Calculated results with some random noise added

approximate HSE06 run on monoclinic HfO2 (P21/c), N on O's site next to Sn on Hf's site finished: double donor level (2+/1+) above E_v = 1.96 eV